Calculated results with some random noise added

formula  space group  system  theory  remark  result
cubic gallium arsenide  -  Se substitutional on As adjacent to a Mg substitutional on Ga  approximate hybrid DFT (HSE06)  -  complex binding energy (energy released on pairing) for neutral defects 2.42 eV
c-boron arsenide  -  interstitial H atom adjacent to a B vacancy defect  approximate hybrid DFT (HSE06)  -  complex binding energy (energy released on pairing) for Vac_B[−1] + Hᵢ[0] -> (Vac_B–Hᵢ)[−1] 2.88 eV
ZrSiO4  I41/amd  La on Zr's site next to interstitial H  approximate hybrid DFT (HSE06)  -  complex binding energy (energy released on pairing) for neutral defects 5.61 eV
wurtzite gallium nitride  P6₃mc  C substitutional on Ga adjacent to a B substitutional on Ga  approximate hybrid DFT (HSE06)  -  complex binding energy (energy released on pairing) for B_Ga[0] + C_Ga[+2] -> (B_Ga–C_Ga)[+2] 1 eV
alpha-germanium  -  interstitial O atom adjacent to a substitutional Bi atom  approximate hybrid DFT (HSE06)  -  complex binding energy (energy released on pairing) for EF at the VBM 0.23 eV
rutile titanium dioxide  P4₂/mnm  O vacancy defect adjacent to a Mg substitutional on Ti  approximate hybrid DFT (HSE06)  sensitive to the host's soft mode  complex binding energy (energy released on pairing) for Mg_Ti[−2] + Vac_O[+2] -> (Mg_Ti–Vac_O)[0] 0.4 eV
rhombohedral lanthanum aluminate  R3̄c  O vacancy defect adjacent to a Sr substitutional on La  approximate hybrid DFT (HSE06)  -  complex binding energy (energy released on pairing) for neutral defects 3.99 eV
cubic scandium oxide  Ia3̄  interstitial H atom adjacent to a Si substitutional on Sc  approximate hybrid DFT (HSE06)  -  complex binding energy (energy released on pairing) for Si_Sc[−1] + Hᵢ[−1] -> (Si_Sc–Hᵢ)[−2] -0.29 eV
diamond (carbon)  -  substitutional Sn atom adjacent to a substitutional Sn atom  approximate hybrid DFT (HSE06)  Sn_C–Sn_C(0) may not be converged  complex binding energy (energy released on pairing) for Sn_C[0] + Sn_C[0] -> (Sn_C–Sn_C)[0] -4.37 eV
hexagonal lanthanum oxide  P3̄m1  Zr substitutional on La adjacent to a Ge substitutional on La  approximate hybrid DFT (HSE06)  the host may rearrange around Ge_La–Zr_La(+3)  complex binding energy (energy released on pairing) for Ge_La[+1] + Zr_La[+1] + h⁺ -> (Ge_La–Zr_La)[+3] 0.49 eV
m-hafnium oxide  -  interstitial Cu atom adjacent to a Sc substitutional on Hf  approximate hybrid DFT (HSE06)  -  complex binding energy (energy released on pairing) for Sc_Hf[−1] + Cuᵢ[+3] -> (Sc_Hf–Cuᵢ)[+2] 1.16 eV
4H-SiC  P63mc  N on C's site next to interstitial N  approximate hybrid DFT (HSE06)  N_i can rearrange into a lower defect  complex binding energy (energy released on pairing) for N_C[+1] + Nᵢ[+1] -> (N_C–Nᵢ)[+2] -0.17 eV
beta-gallium oxide  C2/m  N substitutional on O adjacent to a F substitutional on O  approximate hybrid DFT (HSE06)  -  complex binding energy (energy released on pairing) for F_O[+1] + N_O[0] -> (F_O–N_O)[+1] 0.37 eV
zinc-blende CdTe  F-43m  Cl on Te's site next to Na on Cd's site  approximate hybrid DFT (HSE06)  -  complex binding energy (energy released on pairing) for Cl_Te[+1] + Na_Cd[−1] -> (Cl_Te–Na_Cd)[0] 1.24 eV
zincblende aluminum arsenide  -  interstitial H atom adjacent to an Al vacancy defect  approximate hybrid DFT (HSE06)  v_Al–H_i can rearrange into a lower defect; v_Al can rearrange into a lower defect  complex binding energy (energy released on pairing) for EF at midgap 2.16 eV
HfZrO4  Pc  C on O's site next to N on O's site, an ordered alloy  approximate hybrid DFT (HSE06)  a level of C_O–N_O may be missing  complex binding energy (energy released on pairing) for C_O[−2] + N_O[−1] -> (C_O–N_O)[−3] -0.27 eV
alpha-alumina  -  Hf substitutional on Al adjacent to a Ca substitutional on Al  approximate hybrid DFT (HSE06)  -  complex binding energy (energy released on pairing) for Ca_Al[0] + Hf_Al[+1] -> (Ca_Al–Hf_Al)[+1] 0.09 eV
monoclinic zirconia  P2₁/c  Mg substitutional on Zr adjacent to a Mg substitutional on Zr  approximate hybrid DFT (HSE06)  the host may rearrange around Mg_Zr–Mg_Zr(0)  complex binding energy (energy released on pairing) for Mg_Zr[0] + Mg_Zr[0] -> (Mg_Zr–Mg_Zr)[0] 1.07 eV
diamond cubic Si  Fd-3m  Te on Si's site next to interstitial Cl  approximate hybrid DFT (HSE06)  -  complex binding energy (energy released on pairing) for EF at midgap 0.3 eV
β-silicon nitride  P6₃/m  Si vacancy defect adjacent to a Ti substitutional on Si  approximate hybrid DFT (HSE06)  Ti_Si–v_Si(-4) may not be converged; Ti_Si–v_Si can rearrange into a lower defect; v_Si can rearrange into a lower defect  complex binding energy (energy released on pairing) for EF at midgap 1.11 eV
2H-tungsten disulfide  P6₃/mmc  interstitial H atom adjacent to a Nb substitutional on W  approximate hybrid DFT (HSE06)  -  complex binding energy (energy released on pairing) for EF at the CBM -0.14 eV
zircon-type hafnium silicate  -  interstitial H atom adjacent to an Al substitutional on Si  approximate hybrid DFT (HSE06)  -  complex binding energy (energy released on pairing) for Al_Si[0] + Hᵢ[+1] -> (Al_Si–Hᵢ)[+1] 0.8 eV
low quartz (silica)  -  interstitial Cu atom adjacent to a Mg substitutional on Si  approximate hybrid DFT (HSE06)  Mg_Si–Cu_i(+1) can rearrange into a lower defect; Mg_Si–Cu_i can rearrange into a lower defect; the host may rearrange around Mg_Si(0)  complex binding energy (energy released on pairing) for Mg_Si[0] + Cuᵢ[+1] -> (Mg_Si–Cuᵢ)[+1] 2.88 eV
rocksalt magnesium oxide  -  Ga substitutional on Mg adjacent to a F substitutional on O  approximate hybrid DFT (HSE06)  -  complex binding energy (energy released on pairing) for F_O[+1] + Ga_Mg[+1] -> (F_O–Ga_Mg)[+2] -0.65 eV